Estimates, from a fitted model

compound | ML-estimated formation enthalpy [eV atom⁻¹]
Li2Ge4S9 -0.71
magnesium ruthenium fluoride MgRuF6 -2.66
Sb2PbO4 -1.40
O16Se7 -0.67
Li9TlTe5 (R-3c) -1.05
Rb2Er3Mn2Sb3As2 -0.90
TiGeC2 -0.13
KSiNO -1.96